Neither calculated nor measured, every value below is a machine-learned model's estimate of what the named method would find. Some random noise has been added.

For the P–Cl complex (P_{O}–Cl_{i}) in θ-Al2O3 (C2/m), estimated HSE06 gives the binding energy E_b (neutral defects, positive if bound) as 1.77 eV.
Our estimated HSE06 estimate of the pairing energy (neutral defects, positive means attraction) for interstitial molybdenum neighboring tellurium substituting for oxygen in anatase TiO$_{2}$ is 0.5 eV.
The relaxed work of adhesion for B-terminated NbB₂(0001) covered first with C at a coverage of 1/2 ML and then with Au(111) (remark: not checked against measurements), according to estimated r²SCAN, is about 0.4 J/m^2.
Within estimated HSE06, the sequential binding energy (energy with which the preformed neutral cluster holds one further neutral interstitial) for vanadium at an interstitial site trapped by a vacant site bordered by three Sb in substitutional positions in diamond-cubic Ge (Fd-3m) comes to 1.75 eV.
Using estimated r2SCAN+rVV10, we find that the impurity-modified work of separation for the Al(001)/HfC(110) interface after the addition of 13.2 S atoms per square nanometre (remark: this method has passed no lab check, and failed one on pairs that react) is 1.8 J/m^2.
Here the pair binding energy (isolated defects minus complex) for neutral pair from neutral constituents for an As–Fe defect pair (As_O–Fe_Si) in quartz (silicon dioxide) (#154) is given by estimated HSE06 as 2.6 eV.
For the relaxed work of adhesion of tetragonal zirconia-structured ZrO₂(001) covered first with an amount of Al equivalent to 0.20 ML and then with Ni(111) (remark: not checked against measurements), estimated r²SCAN yields 1.2 J/m^2.
The entry for a complex of C at an interstitial site and Co at an interstitial site in 3C-gallium phosphide records the estimated HSE06 binding energy E<sub>b</sub> for neutral defects (positive if bound) as 2.5 eV.
Based on estimated HSE06, the binding energy (positive if they attract) (between neutral defects) for Br on O's site next to interstitial Li in HfZrO4 (Pc, an ordered alloy) is estimated at about -0.4 eV.
Property: binding energy (positive if they attract) (between neutral defects); system: Be on Ga's site next to Ti on Ga's site in zinc-blende GaP (F-43m); estimated HSE06 value: about 1.9 eV.
Method: estimated r²SCAN; property: segregation energy (final minus initial energy as the dopant leaves the semiconductor interior for the best interface site); structure: a substitutional As atom at the interface between Ni₂P and Ge(100) (remark: an idealized interface); value: -1.1 eV.
In estimated HSE06, the total binding energy (fully separated minus clustered, neutral charge states throughout) associated with the vacancy-centred InN2V cluster in diamond-cubic Ge is about 4.67 eV.
